Estimates, from a fitted model

# ML-estimated static relative permittivity; ML-estimated incompressibility [gigapascals]
Rb₂EuAg₂Mo₂O₉ = 10.7 54
Cs₂Zr₃MgMo₈O₃₂ = 11.6 35.9
YbTaMnO6 = 24.2 165
Sc₂C₃N₆ = 10.1 75
RbAsH₂O₃ (P2₁/c) = 6.0 19.9
Ba₂Ti₃O₈ (C2/m) = 55 116
Ba₂P₂H₁₀CBr₂O₁₁ = 6.8 29.1
Lu4ZrSeO7 = 17.3 141
B3Pb2O7 = 16.3 70
Sr₂Na₂Se₄TeO₂ = 12.0 30.3
K₃Te₀.₆Mo₀.₄PO₇ = 8.3 39.6
Zn₂.₈₈Mg₀.₁₂As₂ (P4₂/nmc) = 17.9 64
Ba₀.₈Ca₁.₂Ce₀.₀₁₈LuTaO₆.₀₄ = 28.7 151
K₀.₂Rb₀.₈TaAs₂O₈ = 13.8 33.2
Ba2SrMoO6 = 25.8 106
PrCrWO₆ = 21.8 147